Compound & Method & Remark & Electron Schottky barrier [eV] \\
\hline
tetragonal ditantalum boride (001)/cubic scandium oxide (100) interface & ML-r²SCAN+rVV10 with HSE06 band edges & this method failed a lab check & 1.42 \\
cubic rhodium(100)/cubic zinc sulfide (100) interface & ML-r²SCAN+rVV10 with HSE06 band edges & this method failed a lab check & 2.01 \\
hexagonal pentatitanium trisilicide (10$\bar{1}$0)/tetragonal tellurium dioxide (100) interface & ML-r²SCAN+rVV10 with HSE06 band edges & this method failed a lab check & 1.52 \\
Fm-3m Pt(111) on I222 Ag2BaSnSe4(010) & ML-r²SCAN+rVV10 with HSE06 band edges & this method failed a lab check & 0.95 \\
tetragonal titanium aluminide (110)/cubic gallium phosphide (100) interface, coincidence cell 3 & ML-r²SCAN+rVV10 with HSE06 band edges & this method failed a lab check & 1.50 \\
cubic hafnium dodecaboride (110)/tetragonal Ca$_{4}$P$_{2}$O(001) interface & ML-r²SCAN+rVV10 with HSE06 band edges & this method failed a lab check & 0.55 \\
R-3m Sb(01-15) on Cmc21 K2Se3(010) & ML-r²SCAN+rVV10 with HSE06 band edges & this method failed a lab check & 0.54 \\
cubic erbium arsenide (100)/monoclinic magnesium metavanadate (001) interface & ML-r²SCAN+rVV10 with HSE06 band edges & this method failed a lab check; 4f levels left out & 0.54 \\
cubic ScPt(110)/orthorhombic sodium magnesium fluoride (101) interface & ML-r²SCAN+rVV10 with HSE06 band edges & this method failed a lab check & 2.41 \\
cubic aluminum(110)/orthorhombic magnesium orthosilicate (010) interface & ML-r²SCAN+rVV10 with HSE06 band edges & this method failed a lab check & 1.97 \\
cubic gold(100)/monoclinic neodymium disulfide (100) interface & ML-r²SCAN+rVV10 with HSE06 band edges & this method failed a lab check; 4f levels left out & -0.20 \\
Pm-3m TmAu(100) on Pm-3m KMgF3(100) & ML-r²SCAN+rVV10 with HSE06 band edges & this method failed a lab check; 4f levels left out & 2.03 \\
Fm-3m Ir(111) on P63/mmc BN(0001) & ML-r²SCAN+rVV10 with HSE06 band edges & this method failed a lab check & 3.63 \\
hexagonal beryllium(0001)/tetragonal lead titanate (100) interface & ML-r²SCAN+rVV10 with HSE06 band edges & this method failed a lab check & 0.56 \\
hexagonal Ti$_{2}$InN(10$\bar{1}$0)/orthorhombic antimony trisulfide (101) interface & ML-r²SCAN+rVV10 with HSE06 band edges & this method failed a lab check & 0.49 \\
trigonal silver subfluoride (10$\bar{1}$0)/orthorhombic dicalcium germanide (100) interface & ML-r²SCAN+rVV10 with HSE06 band edges & this method failed a lab check & 0.87 \\